Estimated by a model fitted to DFT

Within ML-r2SCAN+rVV10, P4/mmm PdHg(110) on Pm-3m K3OI(110) (remark: this method failed a lab check: work of separation) is found to have a work of separation of 0.38 J/m².
P63/mmc Ti(10-11) on Fm-3m Ag(100) was studied in ML-r2SCAN+rVV10, where its work of separation equals 3.03 J/m².